Learned estimates of DFT results (not first-principles results):

- Ba2Al2As4N (space group P-1), at a temperature of 300 K: ML-r2SCAN+rVV10 volumetric heat capacity at constant volume 1.51 MJ/(m³ K)